Bi2O(SO3)(SO4) (C2/c) | ML-r2SCAN+rVV10, quasi-harmonic to first order | average linear CTE at room temperature (r2SCAN): 17.1 10⁻⁶/K
VCrC2 (R-3m) | ML-r2SCAN, quasi-harmonic to first order | average linear CTE at room temperature (r2SCAN): 6.7 10⁻⁶/K
VNi5Pt6 (Cmmm) | ML-r2SCAN, quasi-harmonic to first order | average linear CTE at room temperature (r2SCAN): 10.5 10⁻⁶/K
TiGdZn2Ge2 (P63/mmc) | ML-r2SCAN, quasi-harmonic to first order | average linear CTE at room temperature (r2SCAN): 12.1 10⁻⁶/K
monoclinic Ca2Mg3Ga2 (#12) | ML-r2SCAN, quasi-harmonic to first order | average linear CTE at room temperature (r2SCAN): 18.8 10⁻⁶/K
hexagonal indium(II) oxide (#189) | ML-r2SCAN+U | average linear thermal expansivity at room temperature: 6.6 10⁻⁶/K
orthorhombic SrYScTe4 (#62) | ML-r2SCAN, quasi-harmonic to first order | average linear CTE at room temperature (r2SCAN): 13.4 10⁻⁶/K
orthorhombic La3Sn5 (#63) | ML-r2SCAN meta-GGA | average linear thermal expansivity at room temperature: 15.6 10⁻⁶/K
orthorhombic TlAlSiO4 (#62) | ML-r2SCAN, quasi-harmonic to first order | average linear CTE at room temperature (r2SCAN): 10.8 10⁻⁶/K
C12H16O3S (P21) | ML-r2SCAN, quasi-harmonic to first order | average linear CTE at room temperature (r2SCAN): 24.6 10⁻⁶/K
YMg3P3 (P63/mmc) | ML-r2SCAN meta-GGA | average linear thermal expansivity at room temperature: 10.2 10⁻⁶/K
monoclinic Hf3Nb2FeGeC3 (#12) | ML-r2SCAN meta-GGA | average linear thermal expansivity at room temperature: 6.2 10⁻⁶/K
orthorhombic NiGa2 (#63) | ML-r2SCAN, quasi-harmonic to first order | average linear CTE at room temperature (r2SCAN): 15.1 10⁻⁶/K
tetragonal BaCrN2 (#122) | ML-r2SCAN meta-GGA | average linear thermal expansivity at room temperature: 7.8 10⁻⁶/K
hexagonal Y2AlGa2Ni (#187) | ML-r2SCAN, quasi-harmonic to first order | average linear CTE at room temperature (r2SCAN): 12.0 10⁻⁶/K
tetragonal BaHoOF3 (#129) | ML-r2SCAN, quasi-harmonic to first order | average linear CTE at room temperature (r2SCAN): 15.7 10⁻⁶/K
monoclinic Bi2Sn4O11 (#8) | ML-r2SCAN+rVV10, quasi-harmonic to first order | average linear CTE at room temperature (r2SCAN): 4.1 10⁻⁶/K
rhombohedral Ca3La5N7 (#160) | ML-r2SCAN, quasi-harmonic to first order | average linear CTE at room temperature (r2SCAN): 10.4 10⁻⁶/K
La3Hf4Co8Sb2N6 (I4/mmm) | ML-r2SCAN, quasi-harmonic to first order | average linear CTE at room temperature (r2SCAN): 8.7 10⁻⁶/K
tetragonal Cu2HgGeS4 (#121) | ML-r2SCAN meta-GGA | average linear thermal expansivity at room temperature: 10.4 10⁻⁶/K
hexagonal PdFeO2 (#194) | ML-r2SCAN+U | average linear thermal expansivity at room temperature: 6.7 10⁻⁶/K
triclinic Ba2P2TeO9 (#2) | ML-r2SCAN meta-GGA | average linear thermal expansivity at room temperature: 12.1 10⁻⁶/K
Ruddlesden-Popper Sr3Mn2O7 | ML-r2SCAN meta-GGA | average linear thermal expansivity at room temperature: 10.0 10⁻⁶/K
Fe3In (Fm-3m) | ML-r2SCAN, quasi-harmonic to first order | average linear CTE at room temperature (r2SCAN): 16.8 10⁻⁶/K
triclinic Eu2YLuO6 (#2) | ML-r2SCAN, quasi-harmonic to first order | average linear CTE at room temperature (r2SCAN): 7.3 10⁻⁶/K
hexagonal CuSn (#191) | ML-r2SCAN meta-GGA | average linear thermal expansivity at room temperature: 17.1 10⁻⁶/K
orthorhombic cadmium orthovanadate (#64) | ML-r2SCAN, quasi-harmonic to first order | average linear CTE at room temperature (r2SCAN): 8.0 10⁻⁶/K
monoclinic BaNi2Si2O7 (#15) | ML-r2SCAN, quasi-harmonic to first order | average linear CTE at room temperature (r2SCAN): 8.8 10⁻⁶/K
VTi (Pm-3m) | ML-r2SCAN meta-GGA | average linear thermal expansivity at room temperature: 8.4 10⁻⁶/K
rhombohedral LiCu3S3 (#148) | ML-r2SCAN meta-GGA | average linear thermal expansivity at room temperature: 18.5 10⁻⁶/K
trigonal Mg2Sc2Al9Ga9Rh2 (#164) | ML-r2SCAN, quasi-harmonic to first order | average linear CTE at room temperature (r2SCAN): 15.3 10⁻⁶/K
La4NiOSe6 (P63mc) | ML-r2SCAN meta-GGA | average linear thermal expansivity at room temperature: 13.3 10⁻⁶/K